Machine-learning estimates, not calculations

## sapphire (Al$_2$O$_3$), In$_{\mathrm{Al}}$-Nb$_{\mathrm{Al}}$ pair
ML-predicted HSE06 results
remark: shallow levels aren't counted
transition level below conduction band (+1/0): 3.16 eV

## C [Fd-3m], Sn on C's site next to interstitial Cl
ML-HSE06 results
remark: shallow levels aren't counted
transition level above valence band (0/-1): 4.11 eV

## zinc-blende GaAs, Se$_{\mathrm{As}}$-V$_{\mathrm{Ga}}$ pair
ML-HSE06 results
remark: shallow levels aren't counted
transition level above valence band (-1/-2): 0.45 eV

## 2H-WSe$_2$ [P6$_3$/mmc], In$_{\mathrm{W}}$-V$_{\mathrm{Se}}$ pair
ML-estimated HSE06 results
binding energy (positive if they attract) (In_W(-2) + v_Se(0) → In_W–v_Se(-2)): 0.59 eV

## h-BN [P6$_3$/mmc], Sb$_{\mathrm{B}}$-O$_{\mathrm{i}}$ pair
ML-estimated HSE06 results
binding energy (positive if they attract) (between neutral defects): 3.12 eV

## fcc Cu, vacancy-assisted diffusion of substitutional Be on Cu sites
ML-predicted r²SCAN results
migration barrier: 0.74 eV

## beta-Si$_3$N$_4$ [P6$_3$/m], Be$_{\mathrm{Si}}$-Be$_{\mathrm{Si}}$ pair
surrogate HSE06 results
remark: shallow levels aren't counted
transition level above valence band (0/-1): 0.84 eV

## fluorite-type CaF$_2$, diffusion of interstitial In, charge state +1
ML-HSE06 results
migration barrier: 1.15 eV

## wurtzite AlN, In$_{\mathrm{Al}}$-V$_{\mathrm{Al}}$ pair
ML-estimated HSE06 results
binding energy (positive if they attract) (In_Al(0) + v_Al(+1) → In_Al–v_Al(+1)): 0.01 eV

## diamond-cubic Ge [Fd-3m], S on Ge's site next to interstitial Cu
ML-estimated HSE06 results
binding energy (positive if they attract) (S_Ge(0) + Cu_i(+1) → S_Ge–Cu_i(+1)): 0.79 eV

## alpha-quartz GeO$_2$, Si at the Ge position paired with an interstitial vanadium atom
estimated HSE06 results
remark: shallow levels aren't counted
transition level below conduction band (+2/+1): 2.35 eV

## InGaZnO$_4$ (indium gallium zinc oxide) [P2/m], Re$_{\mathrm{In}}$-N$_{\mathrm{i}}$ pair, long-range-ordered alloy
ML-predicted HSE06 results
binding energy (positive if they attract) (Re_In(+1) + N_i(0) → Re_In–N_i(+1)): 1.42 eV

## monoclinic ZrO2 [P21/c], Be on Zr's site next to Y on Zr's site
ML-predicted HSE06 results
binding energy (positive if they attract) (between neutral defects): 1.47 eV

## wurtzite BeO, C$_{\mathrm{Be}}$-V$_{\mathrm{O}}$ pair
ML-HSE06 results
binding energy (positive if they attract) (between neutral defects): 2.06 eV

## 4H-SiC, Be$_{\mathrm{Si}}$-O$_{\mathrm{Si}}$ pair
ML-HSE06 results
remark: shallow levels aren't counted
transition level above valence band (0/-1): 1.58 eV

## rutile TiO$_2$, In$_{\mathrm{Ti}}$-Na$_{\mathrm{i}}$ pair
ML-estimated HSE06 results
binding energy (positive if they attract) (Fermi level at the host's own trapped hole's level): 0 eV

## β-Ga2O3 [C2/m], Be on Ga's site next to Ta on Ga's site
ML-estimated HSE06 results
binding energy (positive if they attract) (between neutral defects): 3.24 eV

## ordered Hf$_{0.5}$Zr$_{0.5}$O$_2$ [Pc], W$_{\mathrm{Zr}}$-V$_{\mathrm{Hf}}$ pair, long-range-ordered alloy
ML-estimated HSE06 results
binding energy (positive if they attract) (Fermi level at mid-gap): 1.94 eV

## HfO2 [Pca21], Se on O's site next to interstitial O
ML-estimated HSE06 results
binding energy (positive if they attract) (between neutral defects): 1.28 eV

## fcc Ir, diffusion of interstitial B
ML-r²SCAN results
migration barrier: 1.44 eV

## zircon-type ZrSiO$_4$, Mo$_{\mathrm{Zr}}$-Ni$_{\mathrm{Zr}}$ pair
estimated HSE06 results
binding energy (positive if they attract) (Mo_Zr(+2) + Ni_Zr(-2) → Mo_Zr–Ni_Zr(0)): 1.34 eV

## bixbyite In$_2$O$_3$, diffusion of interstitial C, charge state +4
ML-HSE06 results
migration barrier: 1.81 eV

## zinc-blende InP, P$_{\mathrm{In}}$-F$_{\mathrm{i}}$ pair
surrogate HSE06 results
binding energy (positive if they attract) (Fermi level at the conduction band's bottom): 0.51 eV

## sphalerite ZnSe, Mg$_{\mathrm{Zn}}$-S$_{\mathrm{Se}}$ pair
estimated HSE06 results
binding energy (positive if they attract) (Mg_Zn(0) + S_Se(0) → Mg_Zn–S_Se(0)): 0.19 eV